# Output of a DFT surrogate for real and hypothetical materials (not calculations)

Crystal  Space group  Case  Functional  Result
Mn1 Ni2 Sc3  Fd-3m, No. 227  (100)-oriented surface  ML-DFT (r2SCAN)  surface energy γ 1.61 J m-2
As1 Cr1 F1 Ru1  Pmmn, No. 59  -  ML-r²SCAN+rVV10  heat of formation -0.99 eV atom⁻¹
CaPr2Sc2O7  Cmc21  -  ML-r²SCAN+U  electron effective mass 1.26 m_e
potassium zirconate  Cmcm, No. 63  -  ML-hybrid DFT (HSE06)  estimated E<sub>gap</sub> 5.34 eV